Rough figures, taken from calculations and perturbed at random.

When MnGa(110)/BeS(110) (remark: this method failed a lab check: a barrier's change between two metals on one substrate) is treated with approximate r²SCAN+rVV10 with HSE06 band edges, the barrier height ΦBn is about 1.32 eV.
Our approximate r²SCAN+rVV10 with HSE06 band edges estimate of the Ec(ZnWO4) - Ec(SiO2) for a ZnWO4(010)/SiO2(001) [I-42d] stack is -2.94 eV.
The approximate HSE06 number for the Eb for neutral pair from neutral constituents (positive means attraction) of N on Ge's site next to Sn on Ge's site in diamond-cubic Ge (Fd-3m) is 0.60 eV.
In the approximate r2SCAN description of Zn migration by the vacancy mechanism in Mo (Im-3m, bcc, on Mo's site, paired with a vacancy of Mo), the energy of the highest-lying transition state in which the impurity atom moves is about 0.30 eV.
If approximate r²SCAN (Ansatz, on a learned potential's structure, coarse mesh) is used for a Σ5 twist (100) grain boundary in W with N in hole 2, the resulting mean segregation energy ΔE_seg per point defect is about -3.39 eV.
Going by approximate HSE06 (VASP, unrelaxed), the E_seg (bulk → site) for substitutional Sb on Si site 1 of plane 3, with 4 Si nearest neighbors, in sample 3 of an amorphous Ni0.50Si0.50 contact to Si should be about -0.44 eV.
The approximate r2SCAN result for the metastable charge-state transition level (0/+) referenced to the VBM of a carbon–zirconium defect pair (C_{O}–Zr_{Hf}) in orthorhombic HfO2 (#29) is about 2.4 eV.
The Ev(Se) - Ev(BaPdS2) that approximate r²SCAN+rVV10 with HSE06 band edges assigns to P3121 Se(10-10) on Cmcm BaPdS2(010) is 0.23 eV.
The approximate r²SCAN+rVV10 with HSE06 band edges result for the Ev(Mo0.25W0.75Se2) - Ev(GaSe) of GaSe on Mo0.25W0.75Se2 (remark: this method failed a lab check: barrier for holes) is about 0.4 eV.
Method: approximate PBE0; property: charge-state transition level (2-/-) referenced to the VBM; structure: Li on Al's site in alpha-Al2O3 (R-3c); value: about 1.8 eV.
Approximate HSE06 ΔEm for 3D migration for Cu migration by the interstitial mechanism in TiO2 (I41/amd, anatase, charge +2, unpaired electrons: 1): about 0.43 eV.
The metastable charge-state transition level (+/2+) referenced to the VBM that approximate r2SCAN assigns to As on Ge's site next to F on O's site in rutile GeO2 (P42/mnm) is about 1.72 eV.
We report the approximate r²SCAN (VASP, on a learned potential's structure, cutoff ev: 450, mesh ang: 32) mean segregation energy ΔE_seg per point defect for a Σ = 5 (210) grain boundary in iridium with a substitutional S solute occupying the roomy site as -2.41 eV.
